Estimated by a model fitted to DFT

hexagonal YB2(10-11) grown on NaCl-type HoN(100) | estimated r2SCAN+rVV10 (remark: this method failed a lab check: work of separation) | work of separation: 1.93 J/m²
Pm-3m NdB6(111) on Pm-3m CoGa(110) | estimated r2SCAN+rVV10 | work of separation: 2.16 J/m²